ML estimates for real and hypothetical materials (not first-principles results):

* monoclinic La4GaSb2Pd8S3 (P2/m): ML-r²SCAN volume 21.0 Å³/atom
* trigonal Fe-Pd compound Fe2Pd7 (P-31m): ML-r²SCAN resistivity times mean free path 12.2 ×10⁻¹⁶ Ω m²
* monoclinic MgGeN2 (Cm): ML-r²SCAN largest thickness coupling k2 4.34 %
* monoclinic strontium niobium molybdenum carbide (Sr4Nb2Mo6C9) (C2/m): ML-r²SCAN least unscreened plasma energy over polarisations 1.31 eV
* cubic hafnium niobium oxide (HfNb2O7) (Pa-3): ML-r²SCAN Debye temperature 337 K
* monoclinic PbSc6Se3S2 (C2/m): ML-r²SCAN states at Fermi level with spin-orbit coupling 0.475 per eV per atom
* orthorhombic titanium indium germanide (Ti12In3Ge) (Pmmm): ML-r²SCAN states at Fermi level 0.84 per eV per atom
* TiS3(001)/6H SiC(10-10) heterointerface: ML-r2SCAN+rVV10 with HSE06 band edges conduction offset (film less substrate) -0.92 eV